Output of a DFT surrogate for materials that may not exist (not first-principles results):

CaB<sub>2</sub>S<sub>3</sub>O<sub>13</sub> (#148) was studied in ML-r²SCAN (remark: without LO-TO splitting), where its highest-frequency Γ mode without LO–TO splitting equals 1381 cm^-1.
Within ML-PBE0, CdEu<sub>2</sub>Ge<sub>3</sub>O<sub>9</sub> (#148) (remark: without LO-TO splitting) is found to have a highest-frequency Γ mode without LO–TO splitting of 822 cm^-1.
Within ML-r²SCAN, Si<sub>8</sub>C<sub>3</sub>F<sub>22</sub> (#5) (remark: without LO-TO splitting) is found to have a highest-frequency Γ mode without LO–TO splitting of 1336 cm^-1.
Within ML-r²SCAN, HfAg<sub>2</sub>S<sub>3</sub> (#64) (remark: without LO-TO splitting) is found to have a highest-frequency Γ mode without LO–TO splitting of 341 cm^-1.
SrGeB<sub>2</sub>O<sub>6</sub> (#148) was studied in ML-r²SCAN (remark: without LO-TO splitting), where its highest-frequency Γ mode without LO–TO splitting equals 1252 cm^-1.
Within ML-r2SCAN+rVV10, YCo2P2 (I4/mmm) (remark: without LO-TO splitting) is found to have a highest-frequency Γ mode without LO–TO splitting of 411 cm^-1.
AlSnO(BO3) (Pnma) was studied in ML-r²SCAN (remark: without LO-TO splitting), where its highest-frequency Γ mode without LO–TO splitting equals 1361 cm^-1.
Hf<sub>3</sub>Lu<sub>4</sub>O<sub>12</sub> (#1) was studied in ML-r²SCAN (remark: without LO-TO splitting), where its highest-frequency Γ mode without LO–TO splitting equals 730 cm^-1.
Within ML-r2SCAN+rVV10, Ti2Se3S (P-6m2) (remark: without LO-TO splitting) is found to have a highest-frequency Γ mode without LO–TO splitting of 357 cm^-1.
Within ML-r²SCAN, Dy<sub>2</sub>O<sub>2</sub>GeN<sub>2</sub> (#164) (remark: without LO-TO splitting) is found to have a highest-frequency Γ mode without LO–TO splitting of 787 cm^-1.
Within ML-r²SCAN, Ti<sub>3</sub>Zr<sub>3</sub>La<sub>3</sub>Te<sub>3</sub>O<sub>19</sub> (#149) (remark: without LO-TO splitting) is found to have a highest-frequency Γ mode without LO–TO splitting of 753 cm^-1.
Within ML-r²SCAN, KSr3BiWSeO11 (P42/nnm) (remark: without LO-TO splitting) is found to have a highest-frequency Γ mode without LO–TO splitting of 832 cm^-1.
Os<sub>2</sub>Sc<sub>3</sub>Li<sub>8</sub>NO<sub>16</sub> (#63) was studied in ML-r²SCAN (remark: without LO-TO splitting), where its highest-frequency Γ mode without LO–TO splitting equals 960 cm^-1.
ZnHg<sub>2</sub>MgSe<sub>4</sub> (#121) was studied in ML-r²SCAN (remark: without LO-TO splitting), where its highest-frequency Γ mode without LO–TO splitting equals 280 cm^-1.
Within ML-r²SCAN, ZnNi<sub>2</sub>GeAuF<sub>13</sub> (#2) (remark: without LO-TO splitting) is found to have a highest-frequency Γ mode without LO–TO splitting of 637 cm^-1.
Within ML-HSE, Ru<sub>4</sub>Cs<sub>3</sub>OBr<sub>2</sub>Cl<sub>4</sub>F<sub>7</sub> (#1) (remark: without LO-TO splitting) is found to have a highest-frequency Γ mode without LO–TO splitting of 732 cm^-1.
Sn<sub>2</sub>Ag<sub>2</sub>CdS<sub>4</sub>O<sub>2</sub> (#2) was studied in ML-r²SCAN (remark: without LO-TO splitting), where its highest-frequency Γ mode without LO–TO splitting equals 642 cm^-1.
BaMo2O4(AsO4)2 (P21/c) was studied in ML-r²SCAN (remark: without LO-TO splitting), where its highest-frequency Γ mode without LO–TO splitting equals 1004 cm^-1.
Within ML-r²SCAN, AlIn<sub>3</sub>P<sub>4</sub> (#121) (remark: without LO-TO splitting) is found to have a highest-frequency Γ mode without LO–TO splitting of 403 cm^-1.
Sn<sub>6</sub>Co<sub>4</sub>Ba (#139) was studied in ML-r²SCAN (remark: without LO-TO splitting), where its highest-frequency Γ mode without LO–TO splitting equals 241 cm^-1.
Within ML-r²SCAN, RaRbAs (#216) (remark: without LO-TO splitting) is found to have a highest-frequency Γ mode without LO–TO splitting of 105 cm^-1.
EuCrGeO5 (Pbam) was studied in ML-PBEsol+U (remark: without LO-TO splitting), where its highest-frequency Γ mode without LO–TO splitting equals 781 cm^-1.
BaCuScTe3 (Cmcm) was studied in ML-r2SCAN+rVV10 (remark: without LO-TO splitting), where its highest-frequency Γ mode without LO–TO splitting equals 212 cm^-1.
Ag<sub>4</sub>B<sub>4</sub>TeSe<sub>7</sub> (#3) was studied in ML-HSE (remark: without LO-TO splitting), where its highest-frequency Γ mode without LO–TO splitting equals 675 cm^-1.